- O$_4$SiZn$_2$ (space group I$\bar{4}$2d), Cl$_\text{O}$ center: ML-HSE06 (remark: further charges may be stable) transition level ε(0/+) measured from the VBM 4.77 eV
- Mn7GeIrO8 (space group F-43m), Ir vacancy: ML-DD-RSH-CAM (remark: further charges may be stable) transition level ε(0/+) measured from the VBM 1.72 eV
- Ca$_{12}$GeHf$_5$O$_{24}$ (space group P$\bar{1}$), Ca$_\text{Ge}$ center: ML-r2SCAN with HSE06 band edges (remark: further charges may be stable) transition level ε(0/+) measured from the VBM 0.87 eV
- Ba$_3$CuO$_9$Ru$_2$ (space group C2/m), C$_\text{O}$ center: ML-HSE06 (remark: further charges may be stable) transition level ε(0/+) measured from the VBM 1.40 eV
- AuF$_4$K (space group I4/mcm), Au$_\text{K}$ center: ML-HSE06 (remark: further charges may be stable) transition level ε(0/+) measured from the VBM 1.62 eV
- MgCd3S4 (space group P-43m), Ca on Cd's site: ML-r2SCAN+rVV10 with HSE06 band edges (remark: further charges may be stable) transition level ε(0/+) measured from the VBM 0.01 eV
- Bi2TeS2 (space group R3m), Cl on S's site: ML-r2SCAN+rVV10 with HSE06 band edges (remark: further charges may be stable) transition level ε(0/+) measured from the VBM 1.17 eV
- GeO$_3$Zn (space group R3c), Sb$_\text{Ge}$ center: ML-HSE06 (remark: further charges may be stable) transition level ε(0/+) measured from the VBM 3.71 eV
- Ba$_2$GaInO$_5$ (space group Imma), Sn$_\text{Ga}$ center: ML-HSE06 (remark: further charges may be stable) transition level ε(0/+) measured from the VBM 2.79 eV
- Ca$_3$O$_7$Ti$_2$ (space group Imm2), Ti$_\text{Ca}$ center: ML-r2SCAN with HSE06 band edges (remark: further charges may be stable) transition level ε(0/+) measured from the VBM 3.91 eV
- CdIn2Se4 (space group I-4), Se on Cd's site: ML-DD-RSH-CAM (remark: further charges may be stable) transition level ε(0/+) measured from the VBM 0.74 eV
- O$_2$Sr (space group C2/c), Br$_\text{O}$ center: ML-HSE06 (remark: further charges may be stable) transition level ε(0/+) measured from the VBM 1.68 eV
- Ga$_2$Nb$_2$O$_{11}$Si$_2$Sr (space group P$\bar{1}$), H$_\text{i}$ center: ML-r2SCAN with HSE06 band edges (remark: further charges may be stable) transition level ε(0/+) measured from the VBM 1.32 eV
- CdO$_3$Sn$_2$ (space group Pnma), V$_\text{O}$ center: ML-DD-RSH-CAM (remark: further charges may be stable) transition level ε(0/+) measured from the VBM 0.82 eV
- La$_2$O$_4$Sr (space group Fd$\bar{3}$m), O$_\text{i}$ center: ML-HSE06 (remark: further charges may be stable) transition level ε(0/+) measured from the VBM 0.52 eV
- As$_2$MgSn (space group I$\bar{4}$2d), Sb$_\text{Sn}$ center: ML-DD-RSH-CAM (remark: further charges may be stable) transition level ε(0/+) measured from the VBM 1.43 eV
- FrAuO2 (space group Cmcm), O vacancy: ML-DD-RSH-CAM (remark: further charges may be stable) transition level ε(0/+) measured from the VBM 1.96 eV
- BaLa2O4 (space group Pnma), Zr on La's site: ML-HSE06 (remark: further charges may be stable) transition level ε(0/+) measured from the VBM 4.57 eV
- BaLa$_2$O$_5$Pd (space group P4/mbm), Cl$_\text{O}$ center: ML-HSE06 (remark: further charges may be stable) transition level ε(0/+) measured from the VBM 2.92 eV
- MgO$_3$Sn (space group R3c), Al$_\text{Mg}$ center: ML-r2SCAN with HSE06 band edges (remark: further charges may be stable) transition level ε(0/+) measured from the VBM 4.07 eV
- Bi$_2$Cl$_3$Cs$_3$H$_6$ (space group P$\bar{1}$), S$_\text{Cl}$ center: ML-r2SCAN+rVV10 with HSE06 band edges (remark: further charges may be stable) transition level ε(0/+) measured from the VBM 1.12 eV
- B$_2$CaS$_6$Sn (space group R$\bar{3}$), S$_\text{B}$ center: ML-r2SCAN with HSE06 band edges (remark: further charges may be stable) transition level ε(0/+) measured from the VBM 1.20 eV
- Br$_2$O$_{10}$Sr$_4$Zn (space group C2), V$_\text{O}$ center: ML-DD-RSH-CAM (remark: further charges may be stable) transition level ε(0/+) measured from the VBM 2.36 eV
- AsCdGeP (space group I2$_1$2$_1$2$_1$), In$_\text{Cd}$ center: ML-r2SCAN with HSE06 band edges (remark: further charges may be stable) transition level ε(0/+) measured from the VBM 1.06 eV